A fitted model's guesses:

When CaLu2O7Sc2 (I4/mmm) is calculated with ML-GW (G0W0@r2SCAN), the estimated band gap is 5.47 eV.

When a (001)-oriented surface of AgClO4Pb4 (P4/n) is calculated with ML-DFT-r2SCAN, the ionization energy is 5.60 eV.

When InBi2AuO5 (P63/mmc) is calculated with ML-DFT-r2SCAN, the estimated band gap is 0.72 eV.

We ran ML-r2SCAN+rVV10 on I4/mmm Ca4P2O(001) on P212121 BaSiO3(001) (remark: this method failed a lab check) and found that its work of separation is 0.77 J/m².

When Bi2SrTe4 (R-3m) is calculated with ML-r2SCAN and r2SCAN+rVV10, the electronic permittivity is 13.9.

We ran ML-DFT-r2SCAN on a (100)-oriented surface of Rh (Im-3m) and found that its surface energy is 2.62 J/m2.

We ran ML-DFT-r2SCAN on amorphous Se0.61Sn0.2Sb0.19 (remark: a learned potential made the glass) and found that its static dielectric constant is 30.4.

When Re(0001) on PdCoO2(01−12) (delafossite structure) is calculated with ML-r2SCAN+rVV10 (remark: this method failed a lab check), the work of separation is 2.86 J/m².

We ran ML-DFT-r2SCAN on Ag3Cs9CuF24Fr3 (P-1) and found that its hole mass is 20.6 m_e.

When BaMg4Ni2Pd3 (Pmmn) is calculated with ML-DFT-r2SCAN, the estimated band gap is 0.00 eV.

We ran ML-DFT-r2SCAN on AlAsGe8 (R3m) and found that its hole mass is 0.268 m_e.

We ran ML-DFT-r2SCAN on O5Se2Ti2Y2 (I4/mmm) (at 300 K) and found that its isotopically pure lattice thermal conductivity is 6.0 W/(m K).

We ran an ML model of the study of a defect (r2SCAN+rVV10, against HSE06's band edges) on Ge_{Se} in MgSe2Zn (P-4m2) (remark: further charges may be stable) and found that its defect's formation energy in mid-gap, under the growth that favours it is 2.78 eV.

When a dilute Pd dopant in Ti (P63/mmc) is calculated with ML-DFT-r2SCAN, the heat of solution from its element is -0.73 eV.

When K_{Ba} in BaMg2Sb2 (P-3m1) is calculated with ML-r2SCAN+rVV10 with HSE06 band edges (remark: further charges may be stable), the transition level above valence band (0/-1) is 0.01 eV.

When AcO4Sb (P21212) is calculated with ML-DFT-r2SCAN, the electronic permittivity by r2SCAN is 3.77.

We ran ML-DFT-r2SCAN on amorphous aluminum magnesium hafnium oxynitride (Mg/(Al+Mg+Hf) = 0.41, Hf/(Al+Mg+Hf) = 0.04, N/(N+O) = 0.5) (remark: a learned potential made the glass) and found that its static dielectric constant is 10.6.

When a neutral In vacancy in Rb2AgInCl6 (Fm-3m) (In-rich) is calculated with ML-r2SCAN+rVV10, the defect formation energy is 6.50 eV.

When a cubic La(111)/λ-LaBO3(011) stack, fit 2 is calculated with ML-r2SCAN+rVV10 with HSE06 band edges (remark: this method failed a lab check), the electron barrier is 1.58 eV.

We ran ML-r2SCAN+rVV10 on CuZn(110) on N-ended Ti3AlN(111) (antiperovskite structure) (remark: this method failed a lab check) and found that its work of separation is 2.75 J/m².

When Ba(110) in contact with CaSnO3(001) is calculated with ML-r2SCAN+rVV10 (remark: this method failed a lab check), the work of separation is 2.30 J/m².

We ran ML-DFT-r2SCAN on Cu4Au5Al (P4/mmm) and found that its plasma frequency is 7.77 eV.

We ran ML-r2SCAN+rVV10 on monolayer PtS2 on TiS2 and found that its unrelaxed work of separation is 0.26 J/m².

We ran ML-r2SCAN+rVV10 on a Ru(0001) contact to monolayer phosphorene and found that its unrelaxed work of separation is 3.80 J/m².

When V_{Ni}[0] in As4MgNiSi2 (I-4) (Ni-rich) is calculated with ML-DFT-r2SCAN, the defect formation energy is 1.48 eV.

We ran ML-HSE06 + SOC on an In0.3125Ga0.6875As0.3125Sb0.6875/In0.5625Al0.4375As0.875P0.125 heterostructure (substrate: InP(001)) (remark: this method failed a lab check) and found that its electron barrier from the first layer into the second is 0.02 eV.

We ran ML-r2SCAN+rVV10 on Ca5In2As6 (Pbam) and found that its energy of formation is -1.11 eV/atom.

We ran ML-r2SCAN+rVV10 on Ba2P3Pa (C2/c) (remark: without LO-TO splitting) and found that its top optical phonon is 322 cm-1.

We ran ML-r2SCAN+rVV10 on GeO (R3m) and found that its energy of formation is -1.11 eV/atom.

When Cs2F6U (Cmcm) is calculated with ML-DFT-HSE06, the electronic permittivity is 2.29.

When CaO11Ti5 (I-42m) is calculated with ML-r2SCAN+U, the shear modulus is 50 GPa.

We ran ML-DFT-HSE06 on Sr_{i} in O4SrZn3 (Cmmm) (remark: further charges may be stable) and found that its transition level above valence band (+1/0) is 2.57 eV.